Learned estimates of DFT results for materials that may not exist (not calculations):

Crystal  Symmetry  Method  Remark  Result
BaCu2O2(001)/CdBr2(0001) [4H polytype]  -  ML-r2SCAN+rVV10 with HSE06 band edges  -  valence band step from the substrate to the film 3.2 eV
a-HfSiO4 with a GaTi metal gate, with 2 interfacial O atoms per nm²  -  ML-r2SCAN  a learned potential made the glass  work of adhesion W_ad for rigid separation 1.7 J/m²
Na4Nb9Re3Br32  I41/acd  ML-r2SCAN  -  ion-clamped dielectric constant (r²SCAN) 4.9
BaLaNi4Ti2  P-6m2, No. 187  ML-r2SCAN  -  shear elastic modulus 24 GPa